A fitted model's guesses for materials that may not exist (not first-principles results):

YSF in P4/nmm by ML-r²SCAN shifted to the HSE06 gap → c-axis refractive index at 589 nm 2.27